A fitted model's guesses for materials that may not exist.

NaCrNp2F11 (Amm2); ML-r2SCAN+U; net magnetic moment 0.42 μB per atom